# A fitted model's guesses

a stack of two Nb2SiTe4 monolayers was studied in ML-r²SCAN+rVV10 (remark: this method failed a lab check), where its work of separation equals 0.327 J/m².

Mg2CO4 (Fd-3m, No. 227) was studied in ML-HSE06, where its electronic permittivity equals 2.70.